These calculated values have been blurred a little, so none is exact

Compound; Space group; Case; Theory; Pairing energy (C_{O}× + V_{O}•• → (C_{O}-V_{O})••, > 0 is attractive) [eV]
polar orthorhombic hafnium oxide; Pca2_1; nearest-neighbor C_{O}–V_{O} pair; approximate HSE06 hybrid DFT; 1.32